Estimated by a model fitted to DFT

At the ML-predicted r2SCAN+rVV10 level, Ni(111) on top of YAlO3(001) (orthorhombic perovskite structure) (remark: this method failed a lab check: a work of adhesion's change between two substrates) shows a separation work of 1.63 J/m2.

At the ML-predicted r2SCAN+rVV10 level, Tl(0001) on BeO(10−10) (wurtzite structure) (remark: this method failed a lab check: a work of adhesion's change between two substrates) shows a separation work of 0.45 J/m2.

According to ML-predicted r2SCAN+rVV10, cubic K2Te(110) with a tetragonal V3B2(100) overlayer (remark: this method failed a lab check: work of separation) has an ideal work of separation (W_sep) of 0.98 J/m2.

According to ML-predicted r2SCAN+rVV10, cubic RuAl(100) with a cubic Cu3Au(100) overlayer has an ideal work of separation (W_sep) of 4.13 J/m2.